ML estimates for real and hypothetical materials:

film of crystalline NbTaN$_{2}$ on amorphous Al$_{2}$O$_{3}$; ML-r²SCAN (remark: a learned potential made the glass; this method failed a lab check); effective workfunction Φ$_{eff}$ 4.9 eV
CdIn$_{13}$W$_{3}$O$_{16}$ (cadmium indium tungsten oxide) in I4/m, point defect v$_{\mathrm{O}}$ (q = 0), oxygen chemical potential at its upper limit; ML-r²SCAN; defect formation enthalpy ΔH$_{f}$ 3.6 eV
glassy Sc$_{0.61}$Mg$_{0.39}$O$_{0.95}$N$_{0.24}$; ML-r²SCAN (remark: a learned potential made the glass); static dielectric constant ε$_{0}$ 18
SrSnO$_{3}$/Pb$_{0.5}$Ca$_{0.5}$HfO$_{3}$ interface, coherently strained to (001)-oriented BaSn$_{0.5}$Ti$_{0.5}$O$_{3}$; an ML model of a dielectric-dependent hybrid + SOC (remark: this method failed a lab check); conduction band lineup (Ca$_{0.5}$Pb$_{0.5}$HfO$_{3}$ measured from SrSnO$_{3}$) 1.8 eV
Al$_{0.4375}$In$_{0.5625}$P/GaAs interface, coherently strained to (001)-oriented GaAs$_{0.125}$P$_{0.875}$; ML-HSE06 + SOC (remark: this method failed a lab check); conduction band lineup (GaAs measured from In$_{0.5625}$Al$_{0.4375}$P) 0.3 eV
intermetallic LaIrPtAl$_{5}$ in Imm2; ML-r²SCAN; Drude plasma frequency 4.6 eV
Ni$_{2}$CuC (nickel copper carbide) in I4/mmm, (114) surface plane; ML-r2SCAN+rVV10; electron work function 4.9 eV
Bi4GeO7 in P-3m1; ML-r2SCAN+rVV10; modulus of elasticity in shear 25 GPa
glassy Ge$_{0.6}$Al$_{0.3}$Ta$_{0.1}$O$_{1.38}$N$_{0.35}$; ML-r²SCAN (remark: a learned potential made the glass); formation energy -2.1 eV per atom
Cs$_{2}$Mg$_{3}$Br$_{8}$ (cesium magnesium bromide) in C2/m; ML-r2SCAN+rVV10; formation energy -1.8 eV per atom
GaSb$_{0.25}$As$_{0.75}$/In$_{0.25}$Al$_{0.75}$As$_{0.1875}$Sb$_{0.8125}$ interface, coherently strained to (001)-oriented AlAs$_{0.375}$Sb$_{0.625}$; ML-HSE06 + SOC (remark: this method failed a lab check); conduction band lineup (In$_{0.25}$Al$_{0.75}$As$_{0.1875}$Sb$_{0.8125}$ measured from GaAs$_{0.75}$Sb$_{0.25}$) 0.8 eV
glassy SiO$_{2}$-TiO$_{2}$ (molar ratio 63:37); ML-r2SCAN+rVV10 (remark: a learned potential made the glass); ρ 2.6 g/cm³